Machine-learning estimates, not calculations

P42/mnm IrO2(110) on P4/nmm PbClF(001) | ML-estimated r2SCAN+rVV10 (remark: this method failed a lab check: work of separation) | separation work: 0.84 J/m^2
cubic PrH<sub>2</sub>(110) deposited on body-centered cubic K(110) | ML-estimated r2SCAN+rVV10 | separation work: 0.46 J/m^2
monoclinic TiO(20-1) deposited on cubic ZnTe(100) | ML-estimated r2SCAN+rVV10 (remark: this method failed a lab check: work of separation) | separation work: 1.26 J/m^2
cubic MgRh<sub>2</sub>O<sub>4</sub>(100) deposited on tetragonal Ba<sub>2</sub>ZnN<sub>2</sub>(001) | ML-estimated r2SCAN+rVV10 | separation work: 2.88 J/m^2
trigonal NiTe<sub>2</sub>(0001) deposited on W5Si3-type V<sub>5</sub>Si<sub>3</sub>(100) | ML-estimated r2SCAN+rVV10 | separation work: 2.76 J/m^2
trigonal Mg<sub>3</sub>Nb<sub>6</sub>O<sub>11</sub>(10-10) deposited on orthorhombic ZnCl<sub>2</sub>(100) | ML-estimated r2SCAN+rVV10 | separation work: 1.44 J/m^2
tetragonal Mo<sub>2</sub>B(101) deposited on rutile-type IrO<sub>2</sub>(110) | ML-estimated r2SCAN+rVV10 | separation work: 3.8 J/m^2
cubic CdSe(110) deposited on tetragonal AgGaSe<sub>2</sub>(103) | ML-estimated r2SCAN+rVV10 | separation work: 0.41 J/m^2
B1 MgO(100) deposited on orthorhombic Ag<sub>2</sub>SO<sub>4</sub>(001) | ML-estimated r2SCAN+rVV10 | separation work: 0.85 J/m^2
hexagonal PbI<sub>2</sub>(0001) deposited on tetragonal BiOCl(001) | ML-estimated r2SCAN+rVV10 | separation work: 0.2 J/m^2
I41/amd Mo2N(101) on P4/nmm HfSiS(001) | ML-estimated r2SCAN+rVV10 | separation work: 1.99 J/m^2
trigonal InSiTe<sub>3</sub>(0001) deposited on rhombohedral Ge<sub>4</sub>As<sub>2</sub>Te<sub>7</sub>(0001) | ML-estimated r2SCAN+rVV10 | separation work: 0.36 J/m^2